GdGa18B5N24 (001) [P1, triclinic] by ML-r2SCAN => γ_surf 1.44 J/m2
LiPtBi [I4mm], (103) surface by ML-r2SCAN => γ_surf 0.51 J/m2
ScHf2Rh4Zn (0001) [R-3m, rhombohedral] by ML-r2SCAN => γ_surf 1.83 J/m2
NbZn5 [Cmmm], (011) surface by ML-r2SCAN+rVV10 => γ_surf 1.73 J/m2
Rb2NpO2Cl4 [P-1], (010) surface by ML-r2SCAN+rVV10 => γ_surf 0.20 J/m2
Fe4Co3Rh (100) [Im-3m, cubic] by ML-r2SCAN => γ_surf 2.67 J/m2
Ti3WC4 (10-10) [P63/mmc, hexagonal] by ML-r2SCAN => γ_surf 2.63 J/m2
Cs2Cu2MgI3Cl3 (115) [P21/m, monoclinic] by ML-r2SCAN+rVV10 => γ_surf 0.23 J/m2
V6WAl2 (10-10) [P-31m, trigonal] by ML-r2SCAN => γ_surf 2.60 J/m2
Ba3Mn2MoO9 (10-11) [P-3m1, trigonal] by ML-r2SCAN => γ_surf 0.99 J/m2
Mn4PdPt3 (110) [I4/mmm, tetragonal] by ML-r2SCAN+rVV10 => γ_surf 2.35 J/m2
ordered Mg0.75Zn0.25S (02-3) [P-1, triclinic] by ML-r2SCAN => γ_surf 0.49 J/m2